README: all listed values are machine-learned estimates of what the stated method would give and should not be cited as calculations or measurements. Some random noise has been added.

Here the interstitial trapping energy for a single Nb interstitial added to the vacancy-dopant cluster MgV in germanium (remark: all defects neutral) is given by surrogate HSE06 as 2.5 eV.
With surrogate r2SCAN, the energy of segregation (dopant at the optimal interface site minus dopant in the semiconductor) for a single N interstitial in the interfacial region of CrGe/Si(111) (remark: an idealized interface) is -2.3 eV.
With exchange and correlation described by surrogate HSE06, the pair binding strength (energy by which the neutral pair lies below its separate neutral constituents) for a defect pair in monolayer MoSe2 with W at a site normally held by Mo next to Br at a site normally held by Se is 1.6 eV.
Surrogate r2SCAN+rVV10 puts the impurity-modified work of separation for the Mo(110)/rock salt-type CaO(110) interface after the addition of F at a dose of 1.2e15 cm^-2 (remark: this method failed a lab check: a work of adhesion's change between two substrates) at 1.7 J/m².
Surrogate HSE06 puts the pair stabilization energy (energy saved by combining two neutral defects into a neutral complex) for Si2N2O containing substitutional C on the O site and one H atom in place of a host O atom as nearest neighbours at 0.6 eV.
With exchange and correlation described by surrogate r2SCAN+rVV10, the relaxed separation work (lower of the values for leaving the impurity on the film or on the substrate) for the interface between Pd(001) and B-ended Mo2B(001) (CuAl2 structure) containing Cl at an areal density of 8.2 nm^-2 (remark: this method has passed no lab check, and failed one on pairs that react) is 0.9 J/m².
Within the surrogate HSE06 approximation, the binding energy (separated minus paired, all defects neutral) for a pair of adjacent defects in SiGe comprising the Cu_Si substitutional defect and a single Be atom replacing Ge takes the value 0.61 eV.
Surrogate r2SCAN predicts the interfacial dopant segregation energy for the Sn_Si substitutional defect sitting between the Y3Si5 film and the SiGe(001) surface (remark: an idealized interface) to be -0.12 eV.
We report the surrogate r2SCAN+rVV10 relaxed film-substrate work of separation for the interface between W(110) and NbB(010) (CrB structure) containing Si at a coverage of 0.17 ML (remark: this method has passed no lab check, and failed one on pairs that react) as 4.18 J/m².
